Surrogate-model predictions

Crystal  Theory  Remark  Work of separation [J/m²]
trigonal Pr2O2Se (0001) on top of trigonal Ac2O3 (01-11)  surrogate r²SCAN+rVV10  -  1.41
rhombohedral Sb (0001) on top of orthorhombic MgSiN2 (010)  surrogate r²SCAN+rVV10  this method failed a lab check: work of separation  0.47
tetragonal Zr3Te (110) on top of hexagonal Sr (10-11)  surrogate r²SCAN+rVV10  -  1.7
WC-type ZrTe (10-10) on top of orthorhombic Sr2Sn (001)  surrogate r²SCAN+rVV10  this method failed a lab check: work of separation  0.84
La (001)/rutile-type IrO2 (101)  surrogate r²SCAN+rVV10  this method has passed no lab check, and failed one on pairs that react  4.96
Fm-3m LaS(100) on I-42d CuGaTe2(110)  surrogate r²SCAN+rVV10  this method failed a lab check: work of separation  1.14
Fd-3m Bi2Ir2O7(100) on P4/mbm RbAlF4(001)  surrogate r²SCAN+rVV10  this method failed a lab check: work of separation  0.61
cubic ScPd3 (111) on top of hexagonal NbAu2 (10-10)  surrogate r²SCAN+rVV10  -  4.37
Be (0001)/BaO-terminated cubic perovskite-type BaTiO3 (001)  surrogate r²SCAN+rVV10  this method failed a lab check: a work of adhesion's change between two substrates  0.82
La (111)/orthorhombic perovskite-type LaGaO3 (120)  surrogate r²SCAN+rVV10  this method failed a lab check: a work of adhesion's change between two substrates  2.52
I4/mmm TiAl3(101) on I4/mmm Y2BiO2(001)  surrogate r²SCAN+rVV10  -  2.3
tetragonal K2PdCl4 (001) on top of monoclinic ScNbO4 (010)  surrogate r²SCAN+rVV10  -  0.24
P4132 Ta3Al2C(100) on Ibam Ba2ZnSb2(010)  surrogate r²SCAN+rVV10  this method failed a lab check: work of separation  1.76
C2/m Ga4GeO8(20-1) on F-43m CdSe(111)A  surrogate r²SCAN+rVV10  -  1.08
C2/c Bi2Se3O10(100) on R-3m NaLuS2(10-14)  surrogate r²SCAN+rVV10  -  0.7
I4/mmm SrGa4(112) on Fm-3m LiF(100)  surrogate r²SCAN+rVV10  this method failed a lab check: work of separation  0.43
rhombohedral KPrO2 (10-14) on top of orthorhombic MoO3 (100)  surrogate r²SCAN+rVV10  -  1.05
bcc Li (110) on top of orthorhombic perovskite SrRuO3 (010)  surrogate r²SCAN+rVV10  -  3.47
orthorhombic Cu3Sn (001) on top of cubic CoSi (100)  surrogate r²SCAN+rVV10  -  2.4
tetragonal PdHg (110) on top of tetragonal Nb3Si2 (111)  surrogate r²SCAN+rVV10  -  2.77
trigonal SrMg2As2 (0001) on top of β-BaO2H2 (001)  surrogate r²SCAN+rVV10  -  1.11
Im-3m Na(111) on Fm-3m K2Te(111)  surrogate r²SCAN+rVV10  this method failed a lab check: work of separation  0.38
Cd(0001) on SrF2(111) (fluorite structure)  surrogate r²SCAN+rVV10  this method failed a lab check: a work of adhesion's change between two substrates  0.32
P63/mmc Ti(10-10) on I4/mmm Sr4P2O(001)  surrogate r²SCAN+rVV10  this method failed a lab check: work of separation  1.97